Estimates, from a fitted model

For each compound: ML-estimated enthalpy of formation [eV/atom]; ML-estimated melting temperature [K]
Ba0.7Lu0.3Si2 -0.49 1659
As2 Cl3 Rh5 Se9 -0.54 1043
Gd2 Rh17 -0.20 2086
Au1 Pd2 -0.05 1595
BaCo4 0.10 1285
PrB2 -0.56 2162
MoTi2S6 -1.22 1454
Ba3PrAg6BiSb6 -0.62 1293
Tb0.01Sm0.99CoO2.982 -2.61 2075
TlAu -0.10 730
CrAu12 0.01 1179
BiS0.67Se0.33I (Pnma) -0.39 801
La3 Ni1 Ru3 Sn2 -0.51 1453
Rh4 Ta1 -0.42 2215
Bi1 Ce3 F24 Hf3 -3.95 1220
Nb1 Sb1 -0.38 1944
As2 Ba1 O6 (P63/mcm) -2.04 1503
CsI0.05Br0.95O3 -0.79 655
Br1 H4 S4 Ta1 -0.51 558
Cr1 Ge1 Ni2 -0.24 1390
Br1 Ge1 -0.46 463
Mn1 Pd2 Si1 -0.57 1466
KSm2H2ClO4 -2.68 1322
YRhO3 (Pnma) -2.50 2056
Na2PtF6 -2.27 835
KMgBr3 -1.94 790
S1 Sb1 -0.27 866
Cu1.87Zn0.13O (Pn-3m) -0.62 1398
B3 Y1 -0.62 2908
Ag0.092Tl0.828Co2.07S4 -0.46 1182
SrCO2 -2.27 1329
Er3 Ga3 Rh2 Tb1 -0.83 1437